Machine-learning estimates, not calculations

formula, space group, case, theory, result
rutile germanium(IV) oxide, -, "migration of the Se_O–Va_O pair, charge state +2", surrogate DFT-HSE06, migration barrier 3.03 eV
diamond-cubic germanium, Fd-3m, (O_i–C_i) defect complex, ML-estimated DFT-HSE06, "E_b (neutral pair from neutral constituents, > 0 is attractive) 1.26 eV"
monoclinic zirconium(IV) oxide, -, (Ni_i–Sr_Zr) defect complex, ML-predicted DFT-HSE06, "E_b (Fermi level at the host's own trapped hole's level, > 0 is attractive) -0.45 eV"
beta-gallium sesquioxide, C2/m, (Va_O–Sc_Ga) defect complex, ML-predicted DFT-HSE06, "E_b (Fermi level at the conduction band minimum, > 0 is attractive) -0.17 eV"